| formula | space group | method | conduction spin splitting coefficient α [eV Å] |
|---|---|---|---|
| MgIn2Se2S2 | R-3m | ML-r2SCAN + spin-orbit coupling | 0.0000 |
| Te2H8N4O4Se | P-1 | ML-r2SCAN + spin-orbit coupling | 0.0000 |
| BaErAuTe3 | Pnma | ML-r2SCAN + spin-orbit coupling | 0.0000 |
| ordered Br0.5Cl0.5O3 | C2/c | ML-r2SCAN + spin-orbit coupling | 0.0000 |
| Cs2LiInP2 | Ibam | ML-r2SCAN + spin-orbit coupling | 0.0000 |
| ordered Al4Zn0.5Cd0.5Se7 | I4/mmm | ML-r2SCAN + spin-orbit coupling | 0.0000 |
| InYbBr3 | Pm-3m | ML-r2SCAN + spin-orbit coupling | 0.0000 |
| C4F6N4O4 | P-1 | ML-r2SCAN + spin-orbit coupling | 0.0000 |